Estimates for ideal, clean interfaces

Al3Sc(111) on Zr-ended SrZrO3(010) (orthorhombic perovskite structure) by surrogate r²SCAN+rVV10 (remark: this method failed a lab check: a work of adhesion's change between two substrates) => work of separation 1.37 J/m²
trigonal SrMg₂Sb₂(0001) covered by rhombohedral Tl₂O(0001) by surrogate r²SCAN+rVV10 => work of separation 0.44 J/m²
orthorhombic BiVO₄(010) covered by cubic La(110) by surrogate r²SCAN+rVV10 (remark: this method failed a lab check: work of separation) => work of separation 2.55 J/m²
tetragonal TiSb₂(110) covered by tetragonal FePt(001) by surrogate r²SCAN+rVV10 => work of separation 3.51 J/m²
R-3m Ti5Al2C3(0001) on F-43m AlP(111)A by surrogate r²SCAN+rVV10 (remark: this method failed a lab check: work of separation) => work of separation 3.22 J/m²
trigonal TiS₂(0001) covered by tetragonal Cs₂HgO₂(001) by surrogate r²SCAN+rVV10 => work of separation 0.36 J/m²
F-43m InSb(110) on Ibam Ba2ZnAs2(010) by surrogate r²SCAN+rVV10 => work of separation 0.48 J/m²
tetragonal V₈N(100) covered by cubic TiTc(100) by surrogate r²SCAN+rVV10 => work of separation 5.85 J/m²
YSi(111) (CrB structure) covered by Ti(0001) by surrogate r²SCAN+rVV10 (remark: this method has passed no lab check, and failed one on pairs that react) => work of separation 2.86 J/m²
cubic CoGa(110) covered by cubic SrTl(110) by surrogate r²SCAN+rVV10 => work of separation 2 J/m²
P4/nmm ZrSiSe(001) on P42/mnm IrO2(100) by surrogate r²SCAN+rVV10 => work of separation 0.88 J/m²
orthorhombic Co₂Si(100) covered by rhombohedral HgIn(10-14) by surrogate r²SCAN+rVV10 => work of separation 2.63 J/m²
cubic LaAlO₃(110) covered by cubic ZrMo₂(110) by surrogate r²SCAN+rVV10 (remark: this method failed a lab check: work of separation) => work of separation 2.45 J/m²
P63/mmc NiAs(10-10) on I4/mmm In(110) by surrogate r²SCAN+rVV10 => work of separation 1.43 J/m²
cubic CaTe(100) covered by cubic AuZn(100) by surrogate r²SCAN+rVV10 (remark: this method failed a lab check: work of separation) => work of separation 0.93 J/m²
I-43d Cu15Si4(100) on F-43m BAs(100) by surrogate r²SCAN+rVV10 (remark: this method failed a lab check: work of separation) => work of separation 2.1 J/m²
tetragonal GeO₂(100) covered by cubic ScNiBi(100) by surrogate r²SCAN+rVV10 => work of separation 1.67 J/m²
trigonal CdAs₂O₆(10-10) covered by rhombohedral MgCN₂(01-12) by surrogate r²SCAN+rVV10 => work of separation 0.8 J/m²
tetragonal Mo₅Si₃(101) covered by hexagonal Tc(0001) by surrogate r²SCAN+rVV10 => work of separation 5.04 J/m²
Pm-3m ErMg(110) on I41/amd Mo2N(100) by surrogate r²SCAN+rVV10 => work of separation 3.02 J/m²
hexagonal Ti(10-10) covered by cubic TmAu(110) by surrogate r²SCAN+rVV10 => work of separation 3 J/m²
Immm Nb3B4(001) on P-3m1 TiSe2(0001) by surrogate r²SCAN+rVV10 => work of separation 2.31 J/m²
P63/mmc Co(10-11) on I4/mcm TiSb2(112) by surrogate r²SCAN+rVV10 => work of separation 3.04 J/m²
cubic SiC₂N₄(110) covered by cubic Rb₂PtCl₆(110) by surrogate r²SCAN+rVV10 => work of separation 0.58 J/m²
P63/mmc La(0001) on F-43m GaN(110) by surrogate r²SCAN+rVV10 (remark: this method failed a lab check: work of separation) => work of separation 2.62 J/m²
rhombohedral Ni₃S₂(01-12) covered by hexagonal Ta₄AlC₃(0001) by surrogate r²SCAN+rVV10 => work of separation 3.76 J/m²
cubic Co₃O₄(100) covered by hexagonal Ti₃Al(10-10) by surrogate r²SCAN+rVV10 (remark: this method failed a lab check: work of separation) => work of separation 6.29 J/m²
rhombohedral RbYS₂(11-20) covered by cubic Na₂S(111) by surrogate r²SCAN+rVV10 => work of separation 0.46 J/m²
P63mc MoN(10-11) on Fd-3m LaPt2(110) by surrogate r²SCAN+rVV10 => work of separation 3.1 J/m²
monoclinic MoO₂(010) covered by orthorhombic CaAg(001) by surrogate r²SCAN+rVV10 => work of separation 1.95 J/m²
cubic BaSnO₃(100) covered by hexagonal Mo₂GaC(0001) by surrogate r²SCAN+rVV10 (remark: this method failed a lab check: work of separation) => work of separation 2.87 J/m²
cubic YIr₂(111) covered by cubic Nb(111) by surrogate r²SCAN+rVV10 => work of separation 4.48 J/m²